Estimated by a model fitted to DFT

hexagonal Hf(101̄1)/tetragonal BaSrTi₂O₆(100) [perovskite (110)] interface by ML-predicted r2SCAN+rVV10 (remark: this method failed a lab check: work of separation) → work of separation 2.78 J/m²
tetragonal Nb₄O₅(201)/rhombohedral TlErS₂(0001) interface by ML-predicted r2SCAN+rVV10 (remark: this method failed a lab check: work of separation) → work of separation 0.51 J/m²